formula & theory & remark & electron injection barrier [eV] \\
\hline
FeNi$_3$ (111) [Pm$\bar{3}$m] deposited on Cu$_2$CdGeS$_4$ (010) [Pmn2$_1$] & ML-r2SCAN+rVV10 with HSE06 band edges & this method failed a lab check & 0.65 \\